Crystal, Symmetry, Theory, mdh* [mₑ]
C16H17Cl3O2, P-1, ML-r2SCAN+rVV10, 8.9
Se₁₃H₁₀Cl₂FPO, "P-1, No. 2", ML-r2SCAN+rVV10, 5.0
Cs₄Pu₂Tl₆PbO₁₃, "C2/m, No. 12", ML-r²SCAN, 2.22
Li₄PbPdO₆ (lithium lead palladium oxide), "C2, No. 5", ML-r²SCAN, 4.9
NaZrF₅ (sodium zirconium fluoride), "C2/c, No. 15", ML-r²SCAN, 12.0
SrIr2Cl6, R3, ML-r2SCAN+rVV10, 9.6
Tl₆S₂Se, "P31m, No. 157", ML-r2SCAN+rVV10, 1.68
KRbZrSnTe4, C2, ML-r2SCAN+rVV10, 1.02
ordered TlI₀.₂₅Br₀.₇₅, "Cmmm, No. 65", ML-r2SCAN+rVV10, 0.63
Be₂SnS₄ (beryllium tin sulfide), "P4₁22, No. 91", ML-r²SCAN, 2.79
Cs5RhSe4, C2/m, ML-r²SCAN, 7.9
ordered Cs₀.₅Na₀.₃₇₅K₀.₁₂₅Cl, "R-3m, No. 166", ML-r2SCAN+rVV10, 6.8